1. junction between Ga0.4375In0.5625As and In0.5Ga0.5As0.125P0.875, pseudomorphic on GaAs(001): ML-HSE06 + SOC (remark: this method failed a lab check) electron barrier from the first layer into the second 0.5 eV
2. monolayer MoSSe (Se side down) contacted by Rh(100): ML-r²SCAN+rVV10 unrelaxed work of separation 1.6 J/m²
3. Ga4Sb3As (space group I-42m), Mg on Ga's site: ML-r²SCAN+rVV10 with HSE06 band edges (remark: further charges may be stable) transition level above valence band (0/-1) 0.0 eV
4. magnesium silicon nitride (space group Pbca), N-on-Si antisite, in the growth that favours it most: ML-r²SCAN with HSE06 band edges (remark: further charges may be stable) formation energy with Fermi level in mid gap 8.4 eV